Approximate values: calculated results with some random noise added.

With approximate HSE, the binding energy (positive if they attract) (between neutral defects) for W incorporated on the In sublattice neighboring a vacancy on the In sublattice in InGaZnO$_{4}$ (IGZO) (P2/m, no. 10, an ordered alloy) (remark: the host may rearrange around v_In(0)) is 7.1 eV.
For reference, the approximate r2SCAN+rVV10 with HSE06 band edges valence offset (film less substrate) for rhombohedral SnSb$_{2}$Te$_{4}$(0001) deposited on monoclinic Ta$_{2}$O$_{5}$(100) is 4.1 eV.
Checked the approximate r²SCAN vacancy formation energy for vanadium migration by the vacancy mechanism in Ni (Fm-3m, fcc, on Ni's site, paired with a vacancy of Ni) and got about 1.68 eV.
The approximate PBE0 binding energy (positive if they attract) (Hf_Al(+1) + Zr_Al(+1) → Hf_Al–Zr_Al(+2)) for Hf on Al's site next to Zr on Al's site in wurtzite AlN (P63mc) is about -0.54 eV.
As for monolayer PtTe2 on Ti(0001), the unrelaxed work of separation with approximate r2SCAN+rVV10 comes out at 2.60 J/m².
For the transition level above valence band (0/-1) for Zr on Si's site next to Zr on Si's site in alpha-quartz SiO2 (P3221), the approximate r²SCAN value is 6.5 eV.
As for orthorhombic GeSe(001) deposited on orthorhombic SrH$_{2}$(100), the valence offset (film less substrate) with approximate r2SCAN+rVV10 with HSE06 band edges comes out at 1.33 eV.
Modelling La on Zr's site next to Y on Zr's site in monoclinic ZrO2 (P21/c) with approximate r²SCAN, one finds that the transition level above valence band (0/-2) is about 0.3 eV.
Density functional theory with approximate dielectric-dependent hybrid + spin-orbit coupling puts the electron barrier from the first layer into the second for the LaAl$_{x}$Sc$_{1-x}$O$_{3}$ (x = 0.25)/La$_{0.5}$Y$_{0.5}$Al$_{0.25}$Lu$_{0.75}$O$_{3}$ heterojunction on Ba$_{0.5}$Ca$_{0.5}$SnO$_{3}$(001) (remark: this method failed a lab check: barrier for electrons) at about 0.48 eV.
System: cubic Co$_{2}$MnSi(110) deposited on mullite-type Bi$_{2}$Al$_{4}$O$_{9}$(010) (remark: this method failed a lab check: a barrier's change between two metals on one substrate); functional: approximate r2SCAN+rVV10 with HSE06 band edges; hole barrier: 2.6 eV.
Applied to nitrogen substituted for arsenic or phosphorus at the interface between In$_{0.5}$Ga$_{0.5}$As and the InP(001) substrate (1.43×10¹⁴ per cm²), approximate r²SCAN gives the segregation energy (from the interior of In0.5Ga0.5As) as about -0.2 eV.
Note that the approximate r²SCAN upper bound on the migration barrier (within the (2 0 -1) plane) for Pd migration by the interstitial mechanism in Al2O3 (C2/m, θ-phase, charge +2) is 2.45 eV.
For a system consisting of a HfSSe/WSSe van der Waals heterostructure (remark: this method failed a lab check: barrier for holes), the approximate r2SCAN+rVV10 with HSE06 band edges hole barrier from the lower sheet into the upper is about 0.75 eV.
Applied to InGaAs$_{2}$ covered by a-Ti$_{0.6}$Si$_{0.4}$O$_{2}$ (remark: a learned potential made the glass; this method failed its lab check), approximate r2SCAN with hybrid band edges gives the hole barrier as 3.1 eV.
Applied to Te in place of Sb at the interface of InAs on GaSb(001) (1.33×10¹⁴ per cm²), approximate HSE gives the segregation energy (from the interior of GaSb) as about -0.15 eV.
If you need the hole barrier from the lower sheet into the upper for a MoSi$_{2}$N$_{4}$/BiTeCl van der Waals heterostructure (remark: this method failed a lab check: barrier for holes), approximate r2SCAN+rVV10 with HSE06 band edges gives -1.43 eV.
In this work, the segregation energy (from the interior of InP) for carbon substituted for arsenic or phosphorus at the interface between In$_{0.5}$Ga$_{0.5}$As and the InP(001) substrate (0.72×10¹⁴ per cm²) at the approximate r²SCAN level is -0.27 eV.
